# A fitted model's guesses (not simulated directly)

- tetragonal Sr$_{2}$MgIr$_{3}$Ge$_{4}$ (P-4m2, No. 115): ML-r2SCAN formation energy -0.56 eV/atom
- tetragonal Ba$_{2}$Al$_{4}$Sn$_{4}$RuRh (I4/mmm, No. 139): ML-r2SCAN formation energy -0.54 eV/atom
- hexagonal FeKTe$_{2}$ (P6$_{3}$mc, No. 186): ML-r2SCAN predicted band gap 0.57 eV
- tetragonal Bi$_{6}$As$_{2}$Pt$_{4}$Se$_{2}$S$_{3}$ (P4mm, No. 99): ML-r2SCAN plasma frequency 2.79 eV